ML estimates for real and hypothetical materials (not first-principles results)

Compound, Space group, Case, Theory, E_vac − E_VBM [eV]
CoCdTe2(11-20) surface, R3m, from the bulk band edges, ML-r2SCAN+rVV10, 5.12
SrIn2As2(10-14) surface, R-3m, from the bulk band edges, ML-r2SCAN+rVV10, 3.23
RbMgScTe3(101) surface, P2_1/m, from the bulk band edges, ML-hybrid DFT (HSE06), 4.63
ZrNb3O6, R-3, "(10-11) surface, from the bulk band edges", ML-hybrid DFT (HSE06), 4.59
CuCrHfS4(20-1) surface, Cm, from the bulk band edges, ML-r2SCAN+rVV10, 5.45
Cs3InGe2O7(010) surface, C2/c, from the bulk band edges, ML-hybrid DFT (HSE06), 4.91
Ga8Ge4SeS3(100) surface, Pnma, from the bulk band edges, ML-hybrid DFT (HSE06), 5.32
BiBS3, Pbcm, "(010) surface, from the bulk band edges", ML-hybrid DFT (HSE06), 6.40
C7H3AgN2O6(010) surface, P2_1/c, from the bulk band edges, ML-r2SCAN+rVV10, 6.18
Ba2CrO5(001) surface, C2/m, from the bulk band edges, ML-hybrid DFT (HSE06), 5.94
MgTe, F-43m, "(100) surface, from the bulk band edges", ML-DFT (r2SCAN), 6.95
Mg2Cd8S5O5, P1, "(011) surface, from the bulk band edges", ML-hybrid DFT (HSE06), 6.64
B22P3SeS3, P-3m1, "(10-10) surface, from the bulk band edges", ML-r2SCAN+rVV10, 5.96
CaCd7Te8(331) surface, F-43m, from the bulk band edges, ML-r2SCAN+rVV10, 5.73
Tl2Pa6VCl18(01-12) surface, R-3, from the bulk band edges, ML-hybrid DFT (HSE06), 4.30
MnSn2Te3(101) surface, Pnma, from the bulk band edges, ML-hybrid DFT (HSE06), 4.57